Task: estimate the ML-r2SCAN with spin–orbit coupling result for ordered K0.8Cs0.2Br (No. 87).
Answer: valence-band spin splitting Δ_v 0.0 meV

Q: What does ML-r2SCAN with HSE06 band edges give for ZnO (10-10) with a Tm overlayer (remark: this method failed a lab check; 4f levels left out)?
A: The p-type Schottky barrier is 2.8 eV.